Machine-learning estimates (not simulated directly):

When triclinic Ta2BeFe5Co3Si3 (P1) is calculated with ML-r²SCAN, the DOS at E_F is 0.342 per eV per atom.